Surrogate-model predictions

P4/mmm TaRu(110) on Pm-3m FeNi3(100)
functional: estimated r2SCAN+rVV10
work of separation: 5.17 J/m²